# ML estimates for possibly hypothetical materials (not first-principles results)

[ML-DFT-r2SCAN] MoBe2B4 in Immm: reflectance (633 nm) = 51.1 %
[ML-DFT-r2SCAN] Nb2FeCoSi3 in Immm: lowest plasma frequency = 1.80 eV